According to ML-r²SCAN, Ag2 Ga2 La1 (P4/nmm, #129) has a lowest plasmon excitation energy of 11.8 eV.